Machine-learning estimates, not calculations

ML-r2SCAN+rVV10 predicts that P-3m1 La2O3(0001) on I4/mmm Tb2O2Te(101) has a work of separation W_sep of 1.04 J/m^2. ML-r2SCAN+rVV10 predicts that Ti₅Si₃(0001) with a Ru(0001) overlayer has a work of separation W_sep of 5.36 J/m^2. ML-r2SCAN+rVV10 gives NdMg₂(110) with a TaB₂(101̄1) overlayer a work of separation W_sep of 2.65 J/m^2. ML-r2SCAN+rVV10 predicts that P4/mmm K2PdCl4(001) on Fmmm Cs2P3(001) has a work of separation W_sep of 0.66 J/m^2. ML-r2SCAN+rVV10 gives Ta₂N(0001) with a Nb₄AlC₃(0001) overlayer a work of separation W_sep of 5.86 J/m^2. ML-r2SCAN+rVV10 predicts that SrO₂(001) with an YbSi₂(112̄1) overlayer (remark: this method failed a lab check: work of separation) has a work of separation W_sep of 2.22 J/m^2. ML-r2SCAN+rVV10 gives AlN(101̄0) with a RbDyS₂(101̄1) overlayer a work of separation W_sep of 0.84 J/m^2. ML-r2SCAN+rVV10 gives LaP(100) with a CaS(100) overlayer a work of separation W_sep of 0.47 J/m^2. ML-r2SCAN+rVV10 predicts that Ca₃SnO(100) with a K₂PtCl₄(001) overlayer has a work of separation W_sep of 1.18 J/m^2. ML-r2SCAN+rVV10 gives P-6m2 MoC(10-10) on Fd-3m SrPd2(100) a work of separation W_sep of 3.44 J/m^2. ML-r2SCAN+rVV10 predicts that PtP₂(110) with a Mg₂GeO₄(110) overlayer has a work of separation W_sep of 1.75 J/m^2. ML-r2SCAN+rVV10 predicts that Ru(0001) deposited on Ti-terminated Ti₅Si₃(101̄1) (remark: this method has passed no lab check, and failed one on pairs that react) has a work of separation W_sep of 4.86 J/m^2. ML-r2SCAN+rVV10 predicts that Fm-3m ThN(100) on P4mm PbTiO3(100) (remark: this method failed a lab check: work of separation) has a work of separation W_sep of 2.3 J/m^2. ML-r2SCAN+rVV10 predicts that KO(110) with a BaPd(010) overlayer (remark: this method failed a lab check: work of separation) has a work of separation W_sep of 0.75 J/m^2. ML-r2SCAN+rVV10 predicts that ScAl₃C₃(0001) with a La₂Pd₂O₅(100) overlayer has a work of separation W_sep of 2.22 J/m^2. ML-r2SCAN+rVV10 predicts that Na₃OCl(110) with a LaYO₃(001) overlayer has a work of separation W_sep of 1.24 J/m^2.